Surrogate-model predictions for known or invented materials

We ran ML-r2SCAN on Zr2Ni in contact with In2AsP (001) and found that its specific interfacial energy is -0.9 J m-2.
We ran ML-r2SCAN on HfN on α-Ga2O3(0001) and found that its specific interfacial energy is -2.1 J m-2.
We ran ML-r2SCAN on VSn2 in contact with c-BN (110) and found that its specific interfacial energy is 3.4 J m-2.
When YGa2 in contact with BAs (001) is calculated with ML-r2SCAN, the specific interfacial energy is 0.3 J m-2.
We ran ML-r2SCAN on HfPd3 on InGaP2(001) and found that its specific interfacial energy is 1.0 J m-2.
When TaN in contact with GaN (000-1) is calculated with ML-r2SCAN, the specific interfacial energy is -1.1 J m-2.
When LaZn4 in contact with CdZnTe2 (110) is calculated with ML-r2SCAN, the specific interfacial energy is 0.0 J m-2.
We ran ML-r2SCAN on Rh2Sn in contact with diamond (100) and found that its specific interfacial energy is 4.3 J m-2.
When HfAl3 in contact with H-terminated diamond (100) is calculated with ML-r2SCAN, the specific interfacial energy is 1.9 J m-2.
When VPt3 in contact with O-terminated diamond (100) is calculated with ML-r2SCAN, the specific interfacial energy is -1.6 J m-2.
We ran ML-r2SCAN on Hf5Si3 in contact with SiGe (110) and found that its specific interfacial energy is 1.0 J m-2.
We ran ML-r2SCAN on NbPd3 in contact with 3C-SiC (110) and found that its specific interfacial energy is 1.8 J m-2.
We ran ML-r2SCAN on BeCu in contact with GaAs (110) and found that its specific interfacial energy is 1.4 J m-2.
We ran ML-r2SCAN on YGa in contact with AlSb (001) and found that its specific interfacial energy is -0.2 J m-2.
When TiTe in contact with BP (110) is calculated with ML-r2SCAN, the specific interfacial energy is 1.0 J m-2.
When VSn2 on 6H-SiC(000-1) is calculated with ML-r2SCAN, the specific interfacial energy is 1.6 J m-2.